# Approximate values from a learned model for known or invented materials (not calculations)

When glassy silicon magnesium oxynitride (Mg/(Si+Mg) = 0.05, N/(N+O) = 0.5) is calculated with ML-r²SCAN with HSE06's shift (remark: a learned potential made the glass; this method failed a lab check), the refractive index at 633 nm is 1.77.
We ran ML-r²SCAN with spin–orbit coupling on Ag2SiTeO6 in Fm-3m and found that its band gap E_g including spin-orbit coupling (r2SCAN) is 0.8 eV.